Neural-network predictions for known or invented materials.

We ran ML-HSE06 hybrid DFT on SiTiOxNy glass (Si:Ti = 56:44, O:N = 70:30) (remark: a learned potential made the glass) and found that its estimated Eg including tail states is 2.98 eV.

We ran ML-HSE06 hybrid DFT on Si0.14As0.14Te0.29Se0.43 glass (remark: a learned potential made the glass) and found that its estimated gap without tail states is 1.94 eV.

We ran ML-HSE06 hybrid DFT on amorphous Sb57Sr43 oxide (remark: a learned potential made the glass) and found that its estimated Eg including tail states is 3.94 eV.

When amorphous As53Ge12S35 is calculated with ML-r²SCAN+D3 (remark: a learned potential made the glass), the estimated gap without tail states is 1.63 eV.

When Ge–P–Te glass (10 at.% Ge, 30 at.% P and 60 at.% Te) is calculated with ML-HSE06 hybrid DFT (remark: a learned potential made the glass), the estimated gap without tail states is 1.28 eV.

When amorphous Se62La38 oxynitride with 29% N is calculated with ML-HSE06 hybrid DFT (remark: a learned potential made the glass), the estimated Eg including tail states is 3.56 eV.

When amorphous Si96Al4 oxynitride with 12% N is calculated with ML-HSE06 hybrid DFT (remark: a learned potential made the glass), the estimated Eg including tail states is 5.26 eV.

When Ga0.15Ge0.51Si0.04S0.3 glass is calculated with ML-r²SCAN+D3 (remark: a learned potential made the glass), the estimated gap without tail states is 1.48 eV.

We ran ML-r2SCAN meta-GGA on amorphous Si90Sr10 oxynitride with 37% N (remark: a learned potential made the glass) and found that its estimated Eg including tail states is 3.43 eV.

We ran ML-HSE06 hybrid DFT on Ge0.37Si0.1Te0.19Se0.34 glass (remark: a learned potential made the glass) and found that its estimated gap without tail states is 1.70 eV.

When Si0.82Ta0.18O2.09 glass is calculated with ML-HSE06 hybrid DFT (remark: a learned potential made the glass), the estimated Eg including tail states is 5.56 eV.

When amorphous Si23Ge9S33Se35 is calculated with ML-r²SCAN+D3 (remark: a learned potential made the glass), the estimated gap without tail states is 2.35 eV.

When Y0.44Al0.34Si0.22O1.61 glass is calculated with ML-HSE06 hybrid DFT (remark: a learned potential made the glass), the estimated Eg including tail states is 5.45 eV.

When amorphous Si48Al42La10 oxide is calculated with ML-HSE06 hybrid DFT (remark: a learned potential made the glass), the estimated Eg including tail states is 5.60 eV.

When La0.33Si0.29Sr0.28Ti0.1O1.555 glass is calculated with ML-r2SCAN meta-GGA (remark: a learned potential made the glass), the estimated Eg including tail states is 3.79 eV.

We ran ML-HSE06 hybrid DFT on Ga0.29As0.09S0.62 glass (remark: a learned potential made the glass) and found that its estimated gap without tail states is 2.74 eV.

When SiYTaOxNy glass (Si:Y:Ta = 45:39:16, O:N = 83:17) is calculated with ML-r2SCAN meta-GGA (remark: a learned potential made the glass), the estimated Eg including tail states is 3.35 eV.

When SiAlOxNy glass (Si:Al = 51:49, O:N = 90:10) is calculated with ML-r2SCAN meta-GGA (remark: a learned potential made the glass), the estimated Eg including tail states is 3.87 eV.

We ran ML-r²SCAN+D3 on As0.14Sb0.08Te0.24Se0.54 glass (remark: a learned potential made the glass) and found that its estimated gap without tail states is 1.19 eV.

We ran ML-r2SCAN meta-GGA on Al0.7Sr0.24Si0.06O1.41 glass (remark: a learned potential made the glass) and found that its estimated Eg including tail states is 4.02 eV.

We ran ML-HSE06 hybrid DFT on SiAlScOxNy glass (Si:Al:Sc = 53:36:11, O:N = 90:10) (remark: a learned potential made the glass) and found that its estimated Eg including tail states is 4.79 eV.

We ran ML-r²SCAN+D3 on Ge0.18Si0.11As0.08Te0.53Se0.1 glass (remark: a learned potential made the glass) and found that its estimated gap without tail states is 1.12 eV.

When Al0.68Si0.27Ti0.05O1.66 glass is calculated with ML-HSE06 hybrid DFT (remark: a learned potential made the glass), the estimated Eg including tail states is 4.64 eV.

We ran ML-r²SCAN+D3 on Ge0.33As0.06Sb0.1Te0.29S0.22 glass (remark: a learned potential made the glass) and found that its estimated gap without tail states is 1.18 eV.